Machine-learning estimates, not calculations

* polar orthorhombic HfO2, nearest-neighbor pair of a H interstitial and W at a Hf site: surrogate HSE06 (remark: shallow levels aren't counted) thermodynamic -2/-3 level above the valence band 5.18 eV